Rough figures, taken from calculations and perturbed at random

{"compound": "m-HfO2", "system": "defect pair of the Hf vacancy and the Li interstitial", "method": "approximate DFT-HSE06", "remark": "the host may rearrange around v_Hf–Li_i(+1)", "E(−/+) - E_VBM [eV]": 1.6}
{"compound": "In2O3", "space_group": "Ia-3", "system": "Mn migration by the interstitial mechanism, bixbyite, charge +3, unpaired electrons: 4", "method": "approximate DFT-r2SCAN", "remark": "r2SCAN's barrier changed by +0.40 eV from the smaller supercell to the larger, so it may not be converged in the cell's size", "Em (3D) [eV]": 1.35}
{"compound": "wurtzite GaN", "space_group": "P63mc", "system": "Ge on Ga's site next to O on N's site", "method": "approximate DFT-HSE06", "Eb (isolated defects minus complex) for Fermi energy at mid-gap [eV]": -0.7}
{"compound": "alpha-Al2O3", "space_group": "R-3c", "system": "C on O's site next to Cl on O's site", "method": "approximate DFT-HSE06", "remark": "the host may rearrange around C_O–Cl_O(+3)", "Eb (isolated defects minus complex) for (C_O–Cl_O)^3+ from C_O^2+ + Cl_O^+ [eV]": -0.27}
{"compound": "2H-AlN", "system": "defect pair of a B-for-Al substitution and an O-for-N substitution", "method": "approximate DFT-HSE06", "Eb (isolated defects minus complex) for neutral pair from neutral constituents [eV]": 1.69}
{"compound": "monoclinic ZrO2", "system": "defect pair of a Mg-for-Zr substitution and a Ta-for-Zr substitution", "method": "approximate DFT-HSE06", "Eb (isolated defects minus complex) for neutral pair from neutral constituents [eV]": 3.09}
{"compound": "diamond-cubic C", "space_group": "Fd-3m, no. 227", "system": "vacancy-assisted diffusion of substitutional Te on C sites, neutral", "method": "approximate DFT-r2SCAN", "remark": "r2SCAN's barrier changed by -0.51 eV from the smaller supercell to the larger, so it may not be converged in the cell's size", "Em (3D) [eV]": 10.65}
{"compound": "romarchite (SnO)", "system": "defect pair of a K-for-Sn substitution and a Na-for-Sn substitution", "method": "approximate DFT-HSE06", "Eb (isolated defects minus complex) for neutral pair from neutral constituents [eV]": 0.03}
{"compound": "wurtzite ZnO", "system": "defect pair of a Cu-for-Zn substitution and a Si-for-Zn substitution", "method": "approximate DFT-HSE06", "Eb (isolated defects minus complex) for (Cu_Zn–Si_Zn)^+ from Cu_Zn^0 + Si_Zn^2+ + e⁻ [eV]": 0.54}
{"compound": "HfZrO4", "space_group": "Pc, no. 7", "system": "defect pair of a La-for-Hf substitution and a Sc-for-Hf substitution, ordered alloy", "method": "approximate DFT-HSE06", "remark": "the host may rearrange around La_Hf–Sc_Hf(+2); the host may rearrange around La_Hf(+2); the host may rearrange around Sc_Hf(+1)", "Eb (isolated defects minus complex) for Fermi level at the host's own trapped hole's level [eV]": 0.92}
{"compound": "cubic CdTe", "system": "defect pair of an Ag-for-Cd substitution and a Cl-for-Te substitution", "method": "approximate DFT-HSE06", "Eb (isolated defects minus complex) for neutral pair from neutral constituents [eV]": 2.06}
{"compound": "zinc blende ZnSe", "space_group": "F-43m, no. 216", "system": "defect pair of an Al-for-Zn substitution and the H interstitial", "method": "approximate DFT-HSE06", "Eb (isolated defects minus complex) for (Al_Zn–H_i)^0 from Al_Zn^+ + H_i^- [eV]": 1.28}
{"compound": "rock salt TaC", "space_group": "Fm-3m, no. 225", "system": "vacancy-assisted diffusion of substitutional Mg on Ta sites", "method": "approximate DFT-r2SCAN", "remark": "The lowest form has the vacancy as far from the guest as the definition allows, so they may repel, and be kept together only by the definition", "Em (3D) [eV]": 5.52}
{"compound": "4H-SiC", "system": "C vacancy", "method": "approximate DFT-HSE06", "E(2−/−) - E_VBM [eV]": 2.81}
{"compound": "rock salt MgO", "system": "defect pair of an Al-for-Mg substitution and a N-for-O substitution", "method": "approximate DFT-HSE06", "E(0/+) - E_VBM [eV]": 2.04}
{"compound": "zinc blende BAs", "space_group": "F-43m, no. 216", "system": "interstitial Sb (Sb_i) diffusion, +1 charge state", "method": "approximate DFT-HSE06", "Em (3D) [eV]": 3.65}